tetragonal BaScSi (I4/mmm), neutral silicon vacancy, Si-rich by ML-DFT-r2SCAN → unrelaxed formation energy 2.94 eV
tetragonal La2Pd3InSn4 (P-4m2) by ML-DFT-r2SCAN → reflectance (450 nm) 48.6 %
tetragonal Cs5SbIn4S12 (P4_2/m) by ML-r2SCAN+rVV10 → hole mass (along c) 5.0 m_e
orthorhombic CuHgCdAlTe4 (Pbca) by ML-r2SCAN+rVV10 → net magnetic moment 0.000 μB/atom
Rb3H3P2O8 (C2/m) by ML-DFT-r2SCAN → r2SCAN gap without the coupling 5.71 eV
tetragonal LaPt2Al2 (I4/mmm) by ML-DFT-r2SCAN → interband ε2 (2 eV) 10.0
orthorhombic Ba2MgSb2 (Cmc2_1), temp. 300 K by ML-r2SCAN+rVV10 → lattice thermal conductivity 1.80 W/(m K)
tetragonal Rb3MgBr5 (I4/mcm) by ML-r2SCAN shifted to the HSE06 gap → refractive index at 589 nm (along c) 1.69
Zr(0001) on Hf-ended SrHfO3(101) (orthorhombic perovskite structure) by ML-r2SCAN+rVV10 → spacing 1.73 Å
monoclinic K3Rb4Na2TlOsO10 (C2/m) by ML-DFT-HSE06 → predicted least direct gap 2.37 eV
triclinic CsScBiP3O11 (P1) by ML-r2SCAN+U → Poisson ratio 0.235
tetragonal AlCr4Te4 (I4/m) by ML-DFT-r2SCAN → lead of parallel spins over the best other order -75 meV per magnetic atom
monoclinic In2BiSbS4 (P2_1/c) by ML-r2SCAN+rVV10 → gap slope with pressure -134 meV/GPa
CsCdBr3 (Pm-3m) by ML-r2SCAN+rVV10 and r2SCAN → electron Frohlich coupling 2.16
CoPdGe2 (Pmc21) by ML-DFT-r2SCAN → reflectance (650 nm) 53.3 %
hexagonal La5Zn3 (P6_3/mcm) by ML-DFT-r2SCAN → elastic constant (C13) 25 GPa